# Predictions of a model fitted to DFT

With ML-r2SCAN, we obtain for Ag1 Ca4 Cd3 (P4/mmm, No. 123) a minimum unscreened plasma energy over polarizations of 5.8 eV.
Calculations on Sn3 Ta1 (Amm2, No. 38) with ML-r2SCAN yield a minimum unscreened plasma energy over polarizations of 2.7 eV.
Calculations on Y2RhPdSi4 (R3m) with ML-r2SCAN yield a minimum unscreened plasma energy over polarizations of 3.3 eV.
Calculations on FeCoSb2 (P21/m) with ML-r2SCAN yield a minimum unscreened plasma energy over polarizations of 2.1 eV.
Calculations on Hf1 Rh1 S4 (Cmmm, No. 65) with ML-r2SCAN+U yield a minimum unscreened plasma energy over polarizations of 0.9 eV.
With ML-r2SCAN, we obtain for Ca6Mg6ScS2O5 (C2) a minimum unscreened plasma energy over polarizations of 1.0 eV.
Calculations on In3 Ni2 Rh1 Y3 (P-62m, No. 189) with ML-r2SCAN yield a minimum unscreened plasma energy over polarizations of 3.2 eV.
With ML-r2SCAN, we obtain for Bi2 P1 Sc4 Se1 (P2/m, No. 10) a minimum unscreened plasma energy over polarizations of 2.9 eV.
Calculations on Ag5 La6 Rh1 (Cmmm, No. 65) with ML-r2SCAN yield a minimum unscreened plasma energy over polarizations of 3.5 eV.
With ML-r2SCAN, we obtain for Au3 Si2 (R-3c, No. 167) a minimum unscreened plasma energy over polarizations of 4.3 eV.
Calculations on Ba1 Nb1 Tc1 (Cm, No. 8) with ML-r2SCAN yield a minimum unscreened plasma energy over polarizations of 1.5 eV.
With ML-r2SCAN, we obtain for Sc3Zr5N2 (Ibam) a minimum unscreened plasma energy over polarizations of 1.9 eV.
With ML-r2SCAN, we obtain for Sc4In2V (I4/mmm) a minimum unscreened plasma energy over polarizations of 1.7 eV.
With ML-r2SCAN, we obtain for B6 Nb2 Ta1 (P6/mmm, No. 191) a minimum unscreened plasma energy over polarizations of 7.8 eV.
Calculations on Mg4AuSn3 (P4/mmm) with ML-r2SCAN yield a minimum unscreened plasma energy over polarizations of 6.9 eV.
Calculations on Ag1 S4 Ta2 (P3m1, No. 156) with ML-r2SCAN+rVV10 yield a minimum unscreened plasma energy over polarizations of 0.5 eV.